Surrogate-model predictions

Calculations on the N_O substitutional defect and Na at an interstitial site side by side in theta-Al2O3 with estimated HSE06 yield a charge-conserving binding energy for N_O(+1) + Na_i(+1) → N_O–Na_i(+2) of -0.53 eV.